At the ML-r2SCAN+rVV10 with HSE06 band edges level, a sillenite Bi<sub>12</sub>GeO<sub>20</sub>(100)/trigonal cadmium metaarsenate (10-10) junction shows a conduction offset (film less substrate) of 0.77 eV.

At the ML-r2SCAN+rVV10 with HSE06 band edges level, a cubic cadmium fluoride (111)/trigonal neodymium oxyselenide (0001) junction, fit 2 (remark: 4f levels left out) shows a conduction offset (film less substrate) of -1.81 eV.

At the ML-DFT-r2SCAN level, Sr<sub>7</sub>H<sub>12</sub>Cl<sub>2</sub> (P-6) shows a strongest infrared line of 635 cm-1.

At the ML-r2SCAN+rVV10 level, HfH<sub>2</sub>N<sub>4</sub> (P1) shows an elastic constant (C11) of 105 GPa.